# Neural-network predictions for known or invented materials

Calculations on VNbU2Cs2O12 (Cmc2_1, No. 36) with ML-r2SCAN meta-GGA yield a longitudinal sound speed of 3.7 km/s.
With ML-r2SCAN meta-GGA, we obtain for In3IrLa3Si2 (P2/m, No. 10) an absorption of a small sphere in water (700 to 1350 nm) of 3.5 μm²/μm³.
With ML-r2SCAN meta-GGA, we obtain for Ge2Pt5Si2 (P-3m1, No. 164) a cohesive energy of 5.5 eV/atom.
Calculations on Ca6SSe5 (C2/m) (at 300 K) with ML-r2SCAN+rVV10 yield an isochoric heat capacity of 1.6 MJ/(m³ K).
Calculations on TaGa2SbO8 (Cmmm, No. 65) with ML-r2SCAN meta-GGA yield a predicted least direct gap of 2.5 eV.
Calculations on C on P's site in CdP2 (Pna21) (in the growth that favours it most) with ML-r2SCAN with HSE06 band edges (remark: further charges may be stable) yield a formation energy with Fermi level at valence band top (charge 0) of 2.6 eV.
With ML-r2SCAN with HSE06 band edges, we obtain for ErZn12 on AlGaN2(10-10) (remark: this method failed a lab check; 4f levels left out) a hole barrier of 2.3 eV.
Calculations on SrIrBi2 (Cmcm) with ML-r2SCAN meta-GGA yield an elastic constant (C33) of 104 GPa.
Calculations on Mo3Ni14Al7Y6O38 (I-4, No. 82) (temp. 300 K) with ML-r2SCAN+U+rVV10 yield a lattice thermal conductivity of 6 W/(m K).
Calculations on KRbNa2Pb2O4 (C2/m) with ML-r2SCAN+rVV10 yield a cohesive energy of 3.5 eV/atom.
With ML-r2SCAN meta-GGA, we obtain for PtRhNb (Cmcm, No. 63) a colour CIELAB (L*) of 81.
With ML-r2SCAN meta-GGA, we obtain for AmCrOS2 (C2/m, No. 12) a highest phonon frequency of 551 cm-1.
With ML-HSE06 hybrid DFT, we obtain for Mn3GeS2F6 (C2) a refractive index of 1.8.
Calculations on MnCrB2O6 (P-1, No. 2) with ML-r2SCAN+U yield a mean field temperature of 70 K.
Calculations on LiMg2F6 (Pc) with ML-r2SCAN+U shifted to the HSE06 gap yield an onset of direct absorption at 1 per μm of 3.2 eV.
With ML-r2SCAN meta-GGA, we obtain for IrNiTm (Imma, No. 74) a states at Fermi level of 0.8 per eV per atom.
Calculations on TaRu6Zn5 (Cmmm) with ML-r2SCAN meta-GGA yield a cohesive energy with spin-orbit coupling of 4.4 eV/atom.
Calculations on a vacancy on the Cd sublattice (VCd) in Cd3MgSe4 (P-43m, No. 215) (at the chemical potential limit most favorable to the defect) with ML-r2SCAN+rVV10 with HSE06 band edges (remark: further charges may be stable) yield a formation energy with Fermi level at valence band top (charge 0) of 2.5 eV.
Calculations on RuAs2O6 (P4_2/mnm, No. 136) with ML-r2SCAN meta-GGA yield a magnon bandwidth of 83 meV.
Calculations on Fe8HfTa7Sb7Te (P2_1, No. 4) with ML-r2SCAN meta-GGA yield a volume of 18 Å³ per atom.
Calculations on Ca2RaS3 (P-3m1, No. 164) with ML-r2SCAN+rVV10 and r2SCAN yield a strongest infrared line of 195 cm-1.
With ML-r2SCAN meta-GGA, we obtain for AlGaNa2O4 (I-4, No. 82) an electronic polarisability of 9 Å³ per formula unit.
With ML-r2SCAN meta-GGA, we obtain for MnSi8 (I4/mmm, No. 139) a mean sound speed of 5.5 km/s.
Calculations on UAsCl10 (P-1, No. 2) with ML-r2SCAN+rVV10 yield a distance to the next valence band of its spin of 0.34 eV.
Calculations on BaMg3In2 (C2/m) with ML-r2SCAN meta-GGA yield a sunlight absorbed by an opaque piece of 39 %.
With ML-r2SCAN meta-GGA, we obtain for Rh3SrSc4 (P4/mmm, No. 123) an absorption of a small sphere in water (400 to 700 nm) of 23 μm²/μm³.
With ML-r2SCAN meta-GGA, we obtain for Cu3C (Cmcm, No. 63) an absorption of a small sphere in water (700 to 1350 nm) of 6.0 μm²/μm³.
With ML-r2SCAN+rVV10, we obtain for S12H6Cl4 (C2/c) an electron density of states mass of 3 m_e.
With ML-r2SCAN meta-GGA, we obtain for Ru4YSi3 (P4/mmm, No. 123) a daylight through a 10 nm film of 32 %.
Calculations on Sn4AgSe8 (R-3m, No. 166) with ML-r2SCAN+rVV10 yield a highest plasma frequency of 2.9 eV.
Calculations on Pt2Pd4Hg3Sc6Pr5 (Pmmm, No. 47) with ML-r2SCAN meta-GGA yield an elastic constant (C66) of 33 GPa.
With ML-r2SCAN meta-GGA, we obtain for Mg6Nb2Pd (P-3m1) a mean interband ε2 from 800 to 2500 nm of 47.